Estimates for ideal, clean interfaces

- bcc W(111) grown on Te<sub>2</sub>O<sub>5</sub>(100): ML-predicted r2SCAN+rVV10 (remark: this method failed a lab check: work of separation) interface separation energy 4.77 J m⁻²
- TiAlN<sub>2</sub>(001) [rock salt (100)] grown on CaTi<sub>2</sub>O<sub>4</sub>(010): ML-predicted r2SCAN+rVV10 interface separation energy 2.48 J m⁻²
- P41212 Ti5Si4(101) on Pm-3n Mo3Ga(100): ML-predicted r2SCAN+rVV10 interface separation energy 4.41 J m⁻²
- ZnGa<sub>2</sub>Se<sub>4</sub>(001) grown on CaGeN<sub>2</sub>(001): ML-predicted r2SCAN+rVV10 interface separation energy 1.66 J m⁻²
- P63/mmc NbSe2(0001) on Fddd TiSi2(001): ML-predicted r2SCAN+rVV10 interface separation energy 1.23 J m⁻²
- Hf<sub>5</sub>Ge<sub>3</sub>(10-11) grown on HfSe<sub>2</sub>(0001): ML-predicted r2SCAN+rVV10 (remark: this method failed a lab check: work of separation) interface separation energy 1.34 J m⁻²
- CuSe<sub>2</sub>(010) grown on CaCN<sub>2</sub>(11-20): ML-predicted r2SCAN+rVV10 (remark: this method failed a lab check: work of separation) interface separation energy 0.38 J m⁻²
- Cs(100) grown on MoP<sub>2</sub>(010): ML-predicted r2SCAN+rVV10 interface separation energy 1.3 J m⁻²